Estimates, from a fitted model

Columns: ML-estimated band gap [eV]; ML-estimated modulus of compression [GPa]
Ba2As1.76Bi0.24Se5 (P21) | 1.34, 29
Sm₄N₂O₃ (Pnnm) | 2.01, 120
Ag2BeFe0.06Mn0.94O4 | 1.43, 140
CaCoO2 | 2.49, 110
Gd(AgO)₃ | 2.17, 90
K₂CdCa₄O₄ | 2.48, 47
PdKO2 | 1.25, 62
Pd₀.₀₅Pb₀.₉₅Br₂ | 2.87, 22
AgInGe₂S₆ | 2.30, 37
B₃.₉₂Te₀.₀₈C | 1.92, 210
Mg₀.₀₈₀₁Sr₇.₉₂₆₉Ge₂.₀₄₃Bi₇.₉₄₉Se₂₄ | 0.71, 42
La₀.₉₉Y₀.₀₁CrO₄ | 1.22, 110
CrSF₇ | 3.49, 13
SnPtS₃ | 1.49, 42
Mn₀.₁Gd₀.₉N | 1.44, 150
Ce₀.₆Y₀.₄SrO₂.₉₂₅ | 3.64, 110
CsSnBiS₄ | 1.81, 21
Rb₄ZnF₆ | 8.22, 30
CsPb₂Br₂.₄Cl₂.₆ | 4.05, 16
Gd₀.₀₂Nd₀.₉₈VO₄ | 3.64, 120
SrSmTiPdF₁₁ | 3.04, 48
Li₇AsH₄C₂N₈ | 4.53, 34
Ag₀.₆₅Bi₀.₄₅Br₀.₄I₁.₆ | 1.69, 17
Ge₀.₀₈Se₄Si₀.₉₂Sr₂ | 2.75, 35